| compound | functional | remark | modulus of elasticity in tension [GPa] |
|---|---|---|---|
| amorphous Zn85Ga7Si6Sn2 oxide | ML-r²SCAN+rVV10 | a learned potential made the glass | 90 |
| amorphous Ge48Te28Se24 | ML-r²SCAN+rVV10 | a learned potential made the glass | 28.6 |
| amorphous As$_9$Se$_{83}$S$_8$ | ML-r²SCAN+rVV10 | a learned potential made the glass | 11.8 |
| amorphous Sb$_{33}$Si$_2$Te$_{54}$S$_{11}$ | ML-r²SCAN+rVV10 | a learned potential made the glass | 19.9 |
| amorphous Si$_{0.63}$Zr$_{0.2}$Mg$_{0.17}$O$_{0.68}$N$_{0.767}$ | ML-r²SCAN+rVV10 | a learned potential made the glass | 151 |
| amorphous Cr67Zr30Si3 oxynitride with 50% N | ML-r²SCAN+rVV10 | a learned potential made the glass | 134 |
| amorphous Zr30W28Si28La14 oxide | ML-r²SCAN+rVV10 | a learned potential made the glass | 63 |
| amorphous 55.5SiO$_2$-15.6P$_2$O$_5$-28.9TiO$_2$ (mol%) | ML-r²SCAN+rVV10 | a learned potential made the glass | 62 |
| amorphous Ta$_{42}$Te$_{58}$ | ML-r2SCAN | a learned potential made the glass; the modulus is about 15% above a fully relaxed glass's | 43.1 |
| amorphous Sn92Mo8 oxide | ML-r²SCAN+rVV10 | a learned potential made the glass | 122 |
| amorphous Ti43Si27W17B13 oxynitride with 33% N | ML-r²SCAN+rVV10 | a learned potential made the glass | 113 |
| amorphous Fe$_{19}$Se$_{44}$Te$_{23}$Sn$_{14}$ | ML-r²SCAN+rVV10 | a learned potential made the glass | 24.5 |
| amorphous 42.9Bi$_2$O$_3$-57.1PbO (mol%) | ML-r²SCAN+rVV10 | a learned potential made the glass | 30.8 |
| amorphous Ni61Hf39 oxide | ML-r²SCAN+rVV10 | a learned potential made the glass | 126 |
| amorphous Fe$_{51}$Co$_{23}$P$_{22}$Ta$_4$ | ML-r2SCAN | a learned potential made the glass; the modulus is about 15% above a fully relaxed glass's | 157 |
| amorphous Co88Nb3Te6P3 | ML-r2SCAN | a learned potential made the glass; the modulus is about 15% above a fully relaxed glass's | 138 |
| amorphous Ca$_{68}$Zr$_{14}$La$_{15}$Mg$_3$ | ML-r2SCAN | a learned potential made the glass; the modulus is about 15% above a fully relaxed glass's | 20.3 |
| amorphous B62S38 oxynitride with 50% N | ML-r²SCAN+rVV10 | a learned potential made the glass | 71 |
| amorphous 60Ta$_2$O$_5$-21Al$_2$O$_3$-19La$_2$O$_3$ (mol%) | ML-r²SCAN+rVV10 | a learned potential made the glass | 93 |
| amorphous Sb$_{17}$Te$_{60}$Se$_{23}$ | ML-r²SCAN+rVV10 | a learned potential made the glass | 19.5 |
| amorphous P$_{57}$C$_{43}$ | ML-r²SCAN+rVV10 | a learned potential made the glass | 112 |
| amorphous Co$_{62}$S$_{31}$Se$_7$ | ML-r²SCAN+rVV10 | a learned potential made the glass | 103 |
| amorphous N$_{85}$B$_{15}$ | ML-r2SCAN | a learned potential made the glass; the modulus is about 15% above a fully relaxed glass's | 46.0 |
| amorphous In$_{17}$Ge$_9$Te$_{60}$Ga$_{14}$ | ML-r²SCAN+rVV10 | a learned potential made the glass | 26.6 |